These calculated values have been blurred a little, so none is exact.

When the O_{C}–B_{C} complex in 4H-carborundum is treated with approximate HSE06, the complex binding energy (Fermi level at the valence band maximum, isolated defects minus complex) is about 0.3 eV.
Entry for the fluorine interstitial defect at the interface formed by Si₀.₅Ge₀.₅ on the (001) face of germanium (areal density 1.55 × 10¹⁴ cm⁻²) (remark: the alloy is an ordered stand-in): approximate HSE06 energy of segregation to the interface from within Si₀.₅Ge₀.₅ = -0.10 eV.
With the approximate r2SCAN functional, the energy of segregation to the interface from within In₀.₅Ga₀.₅P for Cd in place of Ga or In at the interface of In0.5Ga0.5P on GaAs(001) (0.78×10¹⁴ per cm²) works out to about -0.1 eV.
Method: approximate r2SCAN+rVV10 with HSE06 band edges; property: band offset VBM(BiClTe) − VBM(GeI₂); structure: a GeI₂/BiClTe heterobilayer (remark: this method failed a lab check: barrier for holes); value: 0.05 eV.
